# Output of a DFT surrogate (not first-principles results)

With ML-r²SCAN+rVV10, we obtain for non-crystalline C0.79H0.09Hf0.08B0.04 (2.623 g/cm3) (remark: a learned potential made the glass; the potential biases the coordination) a mean coordination number of 3.6.
With ML-r2SCAN, we obtain for a-Co0.64La0.23Zr0.13 (remark: a learned potential made the glass) a mean coordination number of 11.6.